## Ba1 Br1 Na1 Po1 [P4/nmm]
ML-HSE results
predicted electronic band gap: 2.57 eV

## Fr2MnF4Cl [P4/mmm]
ML-HSE results
predicted electronic band gap: 3.66 eV

## C11H12Cl3PO3 [P-1]
ML-HSE results
predicted electronic band gap: 4.92 eV

## Al2 S2 Se2 Sr1 [R-3m]
ML-HSE results
predicted electronic band gap: 3.21 eV